Surrogate-model predictions

* bixbyite indium(III) oxide [#206], substitutional Si on the In site adjacent to an interstitial vanadium atom: ML-predicted HSE06 binding energy (positive if they attract) (Si_In(+1) + vanadium_i(+1) → Si_In–vanadium_i(+2)) 0.58 eV
* wurtzite GaN [P63mc], F on N's site next to Nb on Ga's site: ML-estimated HSE06 binding energy (positive if they attract) (F_N(+2) + Nb_Ga(0) → F_N–Nb_Ga(+2)) 0.51 eV
* α-quartz SiO2 [P3221], F_O substitution paired with Y substituting for Si: ML-HSE06 (remark: shallow levels aren't counted) +2/+1 level below the conduction band minimum 7.69 eV
* polar orthorhombic HfO2, Ca substituting for Hf adjacent to one C atom in place of a host Hf atom: estimated HSE06 fixed-charge binding energy (q = -7) -0.88 eV
* fluorite CaF2, 1NN complex of a single Al atom replacing Ca with substitutional Y on the Ca site: estimated HSE06 charge-neutral pair binding energy 1.16 eV
* SiGe, ordered as zinc blende (the real alloy is random), single C interstitial adjacent to Pd at a site normally held by Si: estimated HSE06 (remark: shallow levels aren't counted) +1/0 level below the conduction band minimum 1.09 eV
* rutile (TiO2), S on O's site next to interstitial Be: surrogate HSE06 (remark: shallow levels aren't counted) position of the +6/+4 level above the VBM 1.19 eV
* sapphire (Al2O3), Fe_Al-Co_i complex: ML-HSE06 (remark: shallow levels aren't counted) +3/+2 ionization level above the VBM 0.63 eV
* β-Si3N4, Hf_Si-P_Si pair: ML-HSE06 binding energy with the Fermi level at mid-gap 0.27 eV
* AlN [P63mc], Ta migration by the interstitial mechanism, wurtzite, charge +3: ML-predicted r2SCAN migration barrier 1.81 eV
* HfZrO4 [Pc], Ba_Hf-Sc_Hf pair, an ordered alloy: ML-estimated HSE06 (remark: shallow levels aren't counted) location of ε(0/-1) above the valence band edge 1 eV
* zircon, ZrSiO4, complex of C occupying one Zr site and the O vacancy at nearest-neighbour separation: ML-estimated HSE06 (remark: shallow levels aren't counted) E(-1/-2) − E_VBM 4.65 eV
* 3C-SiC, S_C–V_C complex in the +2 charge state: ML-HSE06 long-range migration barrier 4.63 eV
* zinc-blende GaP [F-43m], first-neighbour pair formed by As substituting for P and the Ti-on-Ga substitution: surrogate HSE06 (remark: shallow levels aren't counted) ε(+1/0) referenced to the valence band edge 0.96 eV
* zinc-blende AlAs [F-43m], 1NN complex of substitutional S on the As site with substitutional Nb on the Al site: ML-HSE06 binding energy (positive if they attract) (between neutral defects) 0.9 eV
* α-Ge, Te on the Ge site next to Zn replacing a Ge atom: ML-HSE06 binding energy (Fermi level at the conduction band's bottom) 1.45 eV
* α-BeO, C occupying one Be site next to interstitial C: ML-HSE06 (remark: shallow levels aren't counted) +5/+4 thermodynamic level below the CBM 9.15 eV
* GaAs [F-43m], W migration by the interstitial mechanism, zinc-blende, charge +1: ML-estimated r2SCAN migration barrier 1.14 eV
* zinc-blende ZnS [F-43m], Ti_Zn-Cu_i pair: surrogate HSE06 (remark: shallow levels aren't counted) location of ε(+3/+2) above the valence band edge 0.81 eV
* c-Si, Ni_i interstitial beside substitutional platinum on the silicon sublattice: ML-HSE06 (remark: shallow levels aren't counted) transition level above valence band (0/-1) 0.82 eV
* CuAu-I ordered InGaAs2 [P-4m2], N replacing an As atom next to a N interstitial, an ordered alloy: ML-HSE06 (remark: shallow levels aren't counted) energy of the +1/0 transition above the valence band top 0.41 eV
* wurtzite ZnO, vacancy on the O site beside a Ba_Zn substitution: estimated HSE06 binding energy (positive if they attract) (Ba_Zn(0) + v_O(0) → Ba_Zn–v_O(0)) 0.57 eV
* monoclinic ZrO2, nearest-neighbour configuration of interstitial Co and the Mn-on-Zr substitution: ML-estimated HSE06 binding energy evaluated at the host's own trapped hole's level -0.54 eV
* tetragonal SrTiO3 [I4/mcm], nearest-neighbour configuration of a single P atom replacing Sr and interstitial Mn: ML-predicted HSE06 (remark: shallow levels aren't counted) +1/0 charge-state transition energy above the VBM 2.87 eV